formula	space group	functional	remark	result
amorphous Sn80Ge13Ga7 oxide	-	ML-r2SCAN+rVV10	a learned potential made the glass	E-modulus 120 GPa
Fd-3m HfMo2(110) deposited on I41/a barium molybdate (001)	-	ML-r2SCAN+rVV10 with HSE06 band edges	this method failed a lab check	Schottky barrier Φ_n 0.79 eV
tetragonal NaZnGaGeP2S2	#81	ML-r2SCAN meta-GGA	-	directionally averaged lattice thermal conductivity κ_l at room temperature for a monoisotopic composition (Peierls–Boltzmann equation, r2SCAN) 4.9 W m-1 K-1
rhombohedral Zr2ScGa7Pt3	#160	ML-r2SCAN meta-GGA	-	electron-phonon resistivity at 300 K 45.7 uOhm cm
1L indium monoselenide on a graphite electrode	-	ML-r2SCAN+rVV10 with HSE06 band edges	this method failed a lab check	Schottky barrier Φ_n 0.45 eV
amorphous Ga11Si8Te61S20	-	ML-r2SCAN+D3	a learned potential made the glass	predicted bandgap energy with band tails omitted 1.08 eV
Fd-3m ZrMo2(111) grown on P63/mmc molybdenum ditelluride (0001)	-	ML-r2SCAN+rVV10	this method failed a lab check	work of separation (WoS) 1.73 J/m2
monoclinic Na3ErTe3	#12	ML-r2SCAN meta-GGA	-	shear modulus of elasticity 12.3 GPa